Estimates, from a fitted model

ML-estimated atomic volume [Å³]:
RbVH3S3N: 18.56
Cs2Mo15Se19: 23.1
Cl2O2PdSr2: 18.40
FeWF6: 13.75
tetragonal DyHfGe (space group P4/nmm): 22.3
In2Ca3Al4S12: 22.8
CuF6Mn2: 12.24
BaSbBrO2: 22.1
F2MgO6S2: 13.58
K11Si4As9: 30.3
LaY3: 33.8
CeGa5: 20.2
Yb2Zr2O7: 12.62
tetragonal Sc2FeRh5Si2 (space group P4/mbm): 14.45
Ta2PdSe2O4: 15.23
Al3VNi: 14.06
TbSmAs: 26.0
La21Co8Sn7C12: 23.0
Mn3As2H24O8N8: 9.29
Zn2O2F9: 12.93
Fe3Si4: 12.17
H10O2BrN2Cl3: 11.79
Sn0.7In0.3: 27.1
K2YGaGe4Se12: 27.7